Estimated by a model fitted to DFT

- HfZrO₄ (hafnium zirconate) [Pc], complex of a tungsten substitutional on hafnium and a selenium substitutional on oxygen, an ordered alloy: ML-estimated HSE06 (remark: shallow levels aren't counted) (+/0) charge transition level below the CBM 2.12 eV